Calculated results with some random noise added

Within approximate DFT-HSE06, C on Al's site next to Si on Al's site in alpha-Al2O3 (R-3c) (remark: C_Al–Si_Al(-3) has rearranged away from the named sites; the host may rearrange around C_Al–Si_Al(-3); the host may rearrange around C_Al(-3)) is found to have a binding energy of the complex for C_Al (q = -3) + Si_Al (q = 0) -> (C_Al-Si_Al) (q = -3) (positive means attraction) of 3.66 eV. Within approximate DFT-HSE06, N on O's site next to Si on Hf's site in monoclinic HfO2 (P21/c) (remark: N_O–Si_Hf(+4) has rearranged away from the named sites) is found to have a binding energy of the complex for N_O (q = +4) + Si_Hf (q = 0) -> (N_O-Si_Hf) (q = +4) (positive means attraction) of 2.35 eV. Within approximate DFT-r2SCAN, migration of the bromine interstitial in SiC (P63mc) (4H, singly negative) is found to have a 2D migration barrier in the (0 0 1) plane of 0.86 eV. Within approximate DFT-HSE06, a defect pair of a carbon atom occupying a gallium lattice site and an arsenic atom occupying a nitrogen lattice site (C_Ga–As_N) in wurtzite GaN (remark: As_N–C_Ga can rearrange into a lower defect) is found to have a binding energy of the complex for As_N (q = +1) + C_Ga (q = +2) -> (As_N-C_Ga) (q = +3) (positive means attraction) of 1.72 eV. Within approximate DFT-HSE06, Ga on Si's site next to interstitial Li in α-quartz SiO2 (P3221) (remark: Ga_Si–Li_i(-2) can rearrange into a lower defect; the host may rearrange around Ga_Si–Li_i(-2); some electrons of Ga_Si–Li_i(-2) may be the host's own; Ga_Si–Li_i can rearrange into a lower defect; the host may rearrange around Li_i(-1)) is found to have a binding energy of the complex for EF at the CBM (positive means attraction) of 0.13 eV. Within approximate DFT-HSE06, Al on Zr's site next to Ti on Hf's site in HfZrO4 (Pc) (an ordered alloy) is found to have a binding energy of the complex for neutral defects (positive means attraction) of -0.04 eV.